Properties predicted by machine learning (not calculations)

Compound & Space group & System & Method & Remark & Result \\
\hline
Ag$_{3}$Al electrode on amorphous Al$_{2}$O$_{3}$ & - & - & ML-DFT-r2SCAN & a learned potential made the glass & rigid work of separation 0.89 J/m2 \\
MgGeTe$_{2}$ & R$\bar{3}$m, No. 166 & Sb-on-Te substitution & ML-DFT-HSE06 & further charges may be stable & ε(+/0) − E$_{v}$ 0.04 eV \\
C$_{17}$H$_{21}$N(01$\bar{1}$) surface & P$\bar{1}$, No. 2 & - & ML-r2SCAN+rVV10 & - & surface energy σ 0.09 J/m2 \\
1L-BiOCl contacted by Cd(0001) & - & - & ML-r2SCAN+rVV10 with HSE06 band edges & this method failed a lab check & φ$_{Bn}$ -0.36 eV \\
amorphous Nd$_{0.8}$Al$_{0.2}$O$_{1.29}$N$_{0.14}$ on 4H-SiC & - & - & ML-r2SCAN with hybrid band edges & a learned potential made the glass; this method failed a lab check; 4f levels left out & electron barrier height 0.20 eV \\
Fe$_{2}$Ba$_{3}$O$_{8}$(10$\bar{1}$7) surface & R$\bar{3}$m, No. 166 & - & an ML model of the study of adsorption in HSE06+D4 (starting from r2SCAN's structures) & - & H$_{2}$O adsorption energy (HSE06+D4) -0.83 eV \\
GeAsSe$_{3}$Cl & C2/m, No. 12 & - & ML-HSE06+D3 & - & predicted energy gap 1.86 eV \\
MnZn$_{2}$F$_{6}$ & I4/m, No. 87 & - & ML-r2SCAN+U & - & shear modulus G 21.8 GPa \\